| Crystal | Space group | System | Functional | Remark | Result |
|---|---|---|---|---|---|
| tetragonal ScVO$_4$(101) covered by fcc Pd(111) | - | - | ML-r2SCAN+rVV10 with HSE06 band edges | this method failed a lab check | Schottky barrier height for electrons 1.09 eV |
| SrPb$_2$MgCd$_4$O$_8$ | No. 139 | - | ML-r²SCAN | - | predicted bandgap 0.19 eV |
| Cs$_8$H$_4$Se$_{16}$O$_{33}$ | No. 139 | - | ML-r2SCAN+rVV10 | - | m$_h$* 6.8 m0 |
| (0 0 1) Al$_3$In$_{12}$GaP$_4$N$_{12}$ surface | No. 115 | from the bulk band edges | ML-r2SCAN+rVV10 | - | ionisation energy 4.63 eV |
| Mg$_2$BiSbO$_6$ | No. 11 | - | ML-r2SCAN+U | - | rigidity modulus 77 GPa |
| Li2Hf2CuPd5Pt2 | I4/mmm | - | ML-r²SCAN | - | bulk elastic modulus 156 GPa |
| tetragonal Ir$_3$Si(101) covered by cubic SrTl(110) | - | - | ML-r2SCAN+rVV10 | this method failed a lab check | ideal work of separation (W$_{sep}$) 2.67 J m-2 |
| P-6m2 NbN(10-11) on P-3m1 Ni2In3(0001) | - | - | ML-r2SCAN+rVV10 | this method failed a lab check | ideal work of separation (W$_{sep}$) 2.88 J m-2 |
| Hf3Lu on amorphous Al2O3 | - | - | ML-r²SCAN | a learned potential made the glass; this method failed a lab check | effective metal work function 3.53 eV |
| CaHfN2 | I41/amd | - | ML-r2SCAN+rVV10 | - | directionally averaged lattice thermal conductivity κ$_l$ at room temperature for a monoisotopic composition (Peierls–Boltzmann equation, r2SCAN) 9.7 W m⁻¹ K⁻¹ |
| (0 0 1) SrTh$_3$OP$_3$ surface | No. 139 | - | ML-RPBE | - | DFT-RPBE adsorption energy E$_{ads}$ of H 0.10 eV |
| triclinic C12H9AgN4O3 | P-1, No. 2 | - | ML-r2SCAN and r2SCAN+rVV10 | - | static k value 4.58 |